Machine-learning estimates

[an ML model of a dielectric-dependent hybrid with spin–orbit coupling] β-Al0.75In0.5Ga0.75O3/β-Ga2O3 heterojunction grown on β-Al1.5In0.25Ga0.25O3(−201) (remark: this method failed a lab check): conduction-band offset (β-Ga2O3 minus β-Al0.75In0.5Ga0.75O3) = -0.14 eV
[an ML model of a dielectric-dependent hybrid with spin–orbit coupling] CaSn0.5Ge0.5O3/PbTiO3 heterojunction grown on SrZrO3(001) (remark: this method failed a lab check): conduction-band offset (PbTiO3 minus CaSn0.5Ge0.5O3) = 0.03 eV